| Formula | Space group | System | Method | Remark | Result |
|---|---|---|---|---|---|
| Hf₆Mn₇Al₁₆ | Fm3̄m | - | ML-DFT (r2SCAN) | - | solar absorptivity of the opaque material 43.4 % |
| As₃O(PO₄)₃ | P2₁/m | - | ML-r2SCAN + SOC | - | conduction band spin splitting parameter αc 0.0000 eV Å |
| HgInYTe₄ | Cmc2₁ | - | ML-hybrid DFT (HSE06) | - | estimated Eg (direct) 1.13 eV |
| NaBaAlWO₆ | F4̄3m | for T = 300 K | ML-DFT (r2SCAN) | - | median relaxation time of heat-carrying phonons 5.7 ps |
| Mg₂YSbO₆ | R3̄ | for T = 300 K | ML-DFT (r2SCAN) | - | off-diagonal contribution to lattice thermal conductivity in percent 4.3 |
| C₁₄H₁₀O₄ | P2/c | - | ML-r2SCAN+rVV10 | - | hole eff. mass (c direction) 3.1 m_e |
| a-(Nb₂O₅)₀.₇₂₆(Ta₂O₅)₀.₁₆(HfO₂)₀.₁₁₃ | - | - | ML-r2SCAN+rVV10 | a learned potential made the glass | bond length averaged over all bonds 1.968 Å |
| Mg₄Al₆O₁₂S | I4̄3m | for T = 300 K | ML-DFT (r2SCAN) | - | CV per unit volume 2.02 MJ/(m³ K) |